Estimates for ideal, clean interfaces

Task: estimate the estimated r2SCAN+rVV10 result for ScPt(110) with a RuO2(101) overlayer.
Answer: work of separation per unit area 3.53 J/m²

Task: estimate the estimated r2SCAN+rVV10 result for Na(110) with a Pt(100) overlayer.
Answer: work of separation per unit area 2.29 J/m²

Task: estimate the estimated r2SCAN+rVV10 result for Au(111) with a TbZn(111) overlayer.
Answer: work of separation per unit area 3.14 J/m²

Task: estimate the estimated r2SCAN+rVV10 result for CdCN2(01-12) with an Ac(111) overlayer (remark: this method failed a lab check: work of separation).
Answer: work of separation per unit area 1.26 J/m²

Task: estimate the estimated r2SCAN+rVV10 result for AlN(11-20) with a Bi2Ru2O7(100) overlayer (remark: this method failed a lab check: work of separation).
Answer: work of separation per unit area 2.23 J/m²

Task: estimate the estimated r2SCAN+rVV10 result for Im-3m W(110) on C2/m TaAs2(20-1).
Answer: work of separation per unit area 3.53 J/m²

Task: estimate the estimated r2SCAN+rVV10 result for a CuAu(101) coating on Ta2C(0001) (anti-CdI2 structure) (remark: this method has passed no lab check, and failed one on pairs that react).
Answer: interface separation energy 4.09 J/m²

Task: estimate the estimated r2SCAN+rVV10 result for PbSe(111) with a Pt(111) overlayer (remark: this method failed a lab check: work of separation).
Answer: work of separation per unit area 1.09 J/m²

Task: estimate the estimated r2SCAN+rVV10 result for TaN(11-20) [P-6m2] with a Ru4Si3(001) overlayer.
Answer: work of separation per unit area 3.65 J/m²

Task: estimate the estimated r2SCAN+rVV10 result for GeS(100) with a WC(10-11) overlayer (remark: this method failed a lab check: work of separation).
Answer: work of separation per unit area 2.15 J/m²

Task: estimate the estimated r2SCAN+rVV10 result for Si(100) with a HfN(100) overlayer (remark: this method failed a lab check: work of separation).
Answer: work of separation per unit area 2.45 J/m²

Q: What does estimated r2SCAN+rVV10 give for HfTe5(010) with a ScTe(10-10) overlayer?
A: The work of separation per unit area is 0.47 J/m².